Surrogate-model predictions for real and hypothetical materials:

triclinic CeAgH2Br8 (space group P-1, no. 2)
functional: ML-HSE
estimated electronic band gap: 0.94 eV

monoclinic Cu(HSeO3)2 (space group P21/c, no. 14)
functional: ML-HSE
estimated electronic band gap: 4.14 eV